Rough figures, taken from calculations and perturbed at random

Task: estimate the approximate HSE06 result for an Al–Ta defect pair (Al_Hf–Ta_Hf) in polar orthorhombic HfO2 [Pca21, No. 29] (remark: some electrons of Al_Hf–Ta_Hf(-5) may be the host's own; Al_Hf–Ta_Hf(-5) may not be converged; some electrons of Al_Hf–Ta_Hf(-6) may be the host's own; Al_Hf–Ta_Hf(-6) may not be converged).
Answer: (5-/6-) transition level above the valence band 5.49 eV